InAlAs2(001)–Mo2C interface; ML-r2SCAN; interface energy: 1.62 J/m²
amorphous Ge56Si35Mg9 oxide; ML-r2SCAN (remark: a learned potential made the glass); static dielectric constant: 5.51
C14H15N5O6 (Pc, monoclinic); ML-B3LYP; electronic permittivity: 2.87
Au(111) on top of B(01-12); ML-r2SCAN+rVV10 (remark: this method failed a lab check); work of separation: 2.82 J/m²
Ca (Im-3m), dilute Ge solute; ML-r2SCAN; heat of solution from its element: -0.88 eV
β-Al1.5In0.25Ga0.25O3/β-Al0.25In0.25Ga1.5O3 on β-Al0.25Ga1.75O3(001); an ML model of a dielectric-dependent hybrid with spin–orbit coupling (remark: this method failed a lab check); electron barrier from the first layer into the second: -0.87 eV
Mn4SSb2 (I-42d, tetragonal); ML-r2SCAN+rVV10; predicted band gap: 0.00 eV
AgCa3Sc2 (P4/mmm, tetragonal); ML-r2SCAN; energy of formation: 0.01 eV per atom